Estimates from a network trained on simulations for known or invented materials

[ML-r2SCAN meta-GGA] Mn5RhSe6S2 (space group R3m): spin polarisation at the Fermi level = 95 %
[ML-r2SCAN meta-GGA] Fe8 Ni3 Pt1 Ru24 (space group P3̄m1, trigonal): spin polarisation at the Fermi level = -3 %